Compound & Symmetry & System & Functional & Result \\
\hline
monoclinic Mn$_{2}$O$_{8}$W & #14 & - & ML-r²SCAN & formation energy with spin-orbit coupling -1.63 eV/atom \\
tetragonal Li$_{3}$Na$_{6}$Nb$_{3}$O$_{4}$S$_{8}$ & #121 & - & ML-r²SCAN+U shifted to the HSE06 gap & Abbe number 11.3 \\
monoclinic ordered Na$_{2}$MoBr$_{3.5}$Cl$_{0.5}$O$_{2}$ & #9 & - & ML-r²SCAN & vibrational free energy (50 K) 36.7 meV/atom \\
MgHg2ZnS4 & I-42m & - & ML-r²SCAN & strongest infrared line's intensity 909 km/mol \\
monoclinic GeIrMn$_{4}$Sc$_{3}$ & #5 & - & ML-r²SCAN & density 6.89 g/cm³ \\
tetragonal calcium nickel rhodium nitride CaNiRhN & #129 & - & ML-r²SCAN & Debye temperature 414 K \\
tetragonal intermetallic TaAu$_{4}$ & #87 & - & ML-r²SCAN & elastic constant (C44) 66.8 GPa \\
BiCr3(BO3)4 & R32 & at 300 K & ML-r²SCAN+U & lattice thermal diffusivity 3.31 mm²/s \\
(110) tetragonal barium oxide Ba$_{3}$O$_{4}$ surface & #135 & - & ML-r²SCAN & tensile surface stress averaged over directions 0.59 N/m \\
hexagonal hafnium ditelluride (HfTe$_{2}$) & #194 & - & ML-r²SCAN+rVV10 & unscreened plasma energy of free electrons 1.52 eV \\
Ba6Mn6O16F & Cm & - & ML-r²SCAN+U shifted to the HSE06 gap & onset of direct absorption at 10 per μm 3.51 eV \\
monoclinic potassium strontium thorium sulfide K$_{2}$SrThS$_{4}$ & #10 & - & ML-r²SCAN+rVV10 & distance to the next valence band 0.028 eV \\